Surrogate-model predictions

## cubic TbTe(100) on top of hexagonal AuSn(10-10)
ML-predicted r2SCAN+rVV10 results
interfacial work of separation: 1.1 J/m2

## rhombohedral Ti5Al2C3(0001) on top of rhombohedral B6O(10-11)
ML-predicted r2SCAN+rVV10 results
remark: this method failed a lab check: work of separation
interfacial work of separation: 5.6 J/m2